Estimates, from a fitted model

For each compound: ML-estimated band gap [electronvolts]; ML-estimated thermal conductivity k [W m⁻¹ K⁻¹]; ML-estimated Debye temperature θ_D [K]
Zn2SnGeP4, 1.83 10.5 396
Na$_{1.94}$Li$_{0.06}$O, 3.52 6.0 497
BaTi$_{0.97}$Zr$_{0.03}$O$_{3}$, 3.24 3.75 416
RbCsZn3Te4, 2.52 0.63 152
Sb$_{3}$In$_{7}$As$_{4}$, 0.13 7.6 223
KFe(IO3)4, 2.46 1.48 251
Cd6Lu2Te3S18, 2.06 0.75 219
BaH$_{6}$Cl$_{1.97}$Br$_{0.03}$O$_{11}$, 7.29 1.12 278
Rb$_{2}$Ca$_{2}$LaSb$_{3}$, 1.11 1.36 176
CsEu$_{2}$NiI$_{7}$, 1.98 0.61 109
NaGaTe₁.₉O₀.₁, 1.33 0.85 165
MnAg2O3, 1.22 2.09 270
ordered In$_{0.75}$Al$_{0.25}$Sb, 0.63 5.3 222
Ba3TbRhO6, 2.23 1.30 336
Ru$_{0.7}$Rh$_{0.3}$S$_{1.9}$, 1.14 13.4 496
Hf0.99Co0.01S2 [P-3m1], 2.01 7.5 230